Task: estimate the ML-r2SCAN+rVV10 with HSE06 band edges result for the copper(I) chloride (110) (F-43m)/Ba2NF (10-14) (R-3m) heterojunction.
Answer: E_v(CuCl) - E_v(Ba2NF) -0.80 eV

Task: estimate the ML-r2SCAN+rVV10 with HSE06 band edges result for the zinc fluoride (100) (P4_2/mnm)/lanthanum aluminate (10-14) (R-3c) heterojunction.
Answer: E_v(ZnF2) - E_v(LaAlO3) -1.94 eV